Estimated by a model fitted to DFT

ML-r2SCAN+rVV10 gives RuAl(110) (Pm-3m) on a Bi₁₂GeO₂₀(110) (I23) substrate (remark: this method failed a lab check: work of separation) a work of separation of 1.32 J/m². ML-r2SCAN+rVV10 gives V₆Si₅(011) (Ibam) on a NiSb₂(110) (Pnnm) substrate a work of separation of 2.75 J/m². ML-r2SCAN+rVV10 gives CoPt(100) (P4/mmm) on a TaN(10-10) (P-6m2) substrate a work of separation of 2.8 J/m². ML-r2SCAN+rVV10 predicts that MgPdF₆(01-12) (R-3) on a MgO₂H₂(0001) (P-3m1) substrate has a work of separation of 0.64 J/m². ML-r2SCAN+rVV10 gives Zr₅Al₃C(0001) (P6₃/mcm) on a GeSb₂Te₄(0001) (R-3m) substrate (remark: this method failed a lab check: work of separation) a work of separation of 2.14 J/m². ML-r2SCAN+rVV10 predicts that TiAlN₂(001) (P4/mmm) [rock salt (100)] on a RuSe₂(100) (Pa-3) substrate (remark: this method failed a lab check: work of separation) has a work of separation of 1.89 J/m². ML-r2SCAN+rVV10 gives AlInAs₂(112) (P-4m2) [zincblende (110)] on a Ba₂CaWO₆(112) (I4/m) substrate a work of separation of 1.26 J/m². ML-r2SCAN+rVV10 predicts that NbO(100) (Pm-3m) on a NbGe₂(0001) (P6₂22) substrate has a work of separation of 3.7 J/m². ML-r2SCAN+rVV10 gives Pm-3m ThRh3(110) on Pm-3m Pd3Sn(111) a work of separation of 3.43 J/m². ML-r2SCAN+rVV10 gives the interface between La(001) and LaAlO₃(11−20) (rhombohedral perovskite structure) (remark: this method failed a lab check: a work of adhesion's change between two substrates) a work of separation of 1.43 J/m². ML-r2SCAN+rVV10 predicts that Ni₃S₂(10-11) (R32) on a Ba₂CaWO₆(001) (I4/m) substrate (remark: this method failed a lab check: work of separation) has a work of separation of 1.42 J/m². ML-r2SCAN+rVV10 predicts that Ti₃Al(0001) (P6₃/mmc) on a HfO₂(210) (Pca2₁) substrate (remark: this method failed a lab check: work of separation) has a work of separation of 2.2 J/m². ML-r2SCAN+rVV10 predicts that the interface between Au(001) and MgF₂(100) (rutile structure) (remark: this method failed a lab check: a work of adhesion's change between two substrates) has a work of separation of 0.36 J/m². ML-r2SCAN+rVV10 predicts that MoC(10-11) (P-6m2) on a TiAl₃(101) (I4/mmm) substrate has a work of separation of 3.54 J/m². ML-r2SCAN+rVV10 gives Sn(100) (I4₁/amd) on a Ba₃P₂O₈(0001) (R-3m) substrate (remark: this method failed a lab check: work of separation) a work of separation of 0.3 J/m². ML-r2SCAN+rVV10 gives Ge₂ON₂(110) (Cmc2₁) on a KF(100) (Fm-3m) substrate a work of separation of 1.06 J/m². ML-r2SCAN+rVV10 predicts that ThGe(100) (Fm-3m) on an YGe(111) (Cmcm) substrate has a work of separation of 1.55 J/m². ML-r2SCAN+rVV10 gives Ru₇B₃(10-10) (P6₃mc) on a V₃Sb(100) (Pm-3n) substrate a work of separation of 5.32 J/m². ML-r2SCAN+rVV10 gives CoGe₂(201) (Cmce) on a NdPdBi(110) (F-43m) substrate (remark: this method failed a lab check: work of separation) a work of separation of 1.87 J/m². ML-r2SCAN+rVV10 gives Mo₂N(100) (I4₁/amd) on a Cs₂Se₃(010) (Cmc2₁) substrate (remark: this method failed a lab check: work of separation) a work of separation of 1.3 J/m². ML-r2SCAN+rVV10 gives NbAs(001) (I4₁md) on a Na(110) (Im-3m) substrate a work of separation of 1.31 J/m². ML-r2SCAN+rVV10 predicts that Nb₅N₆(0001) (P6₃/mcm) on a RuTe₂(111) (Pa-3) substrate (remark: this method failed a lab check: work of separation) has a work of separation of 2.17 J/m². ML-r2SCAN+rVV10 gives ZrSi(111) (Cmcm) on a TaB₂(10-11) (P6/mmm) substrate a work of separation of 2.45 J/m². ML-r2SCAN+rVV10 predicts that PaIr₃(100) (Pm-3m) on a KNiF₃(100) (Pm-3m) substrate (remark: this method failed a lab check: work of separation) has a work of separation of 1.74 J/m². ML-r2SCAN+rVV10 predicts that Pb(111) (Fm-3m) on an YAg(110) (Pm-3m) substrate has a work of separation of 1.66 J/m². ML-r2SCAN+rVV10 predicts that Be(10-11) (P6₃/mmc) on a NiSb(0001) (P6₃/mmc) substrate has a work of separation of 3.58 J/m². ML-r2SCAN+rVV10 gives Nb₅N₆(10-10) (P6₃/mcm) on a Mg(10-10) (P6₃/mmc) substrate a work of separation of 2.53 J/m². ML-r2SCAN+rVV10 predicts that Fm-3m Fe3Si(100) on P4/mbm V3B2(201) has a work of separation of 4.79 J/m². ML-r2SCAN+rVV10 gives Pm-3m RuAl(100) on P63/mmc V2AlC(0001) a work of separation of 6.15 J/m². ML-r2SCAN+rVV10 predicts that ZrGe₂(010) (Cmcm) on a LuIr₂(111) (Fd-3m) substrate has a work of separation of 3.77 J/m². ML-r2SCAN+rVV10 gives Fd-3m MgCu2(100) on P-6m2 MoP(10-10) a work of separation of 2.7 J/m². ML-r2SCAN+rVV10 gives LiPd(10-11) (P-6m2) on a LuN(100) (Fm-3m) substrate (remark: this method failed a lab check: work of separation) a work of separation of 1.38 J/m².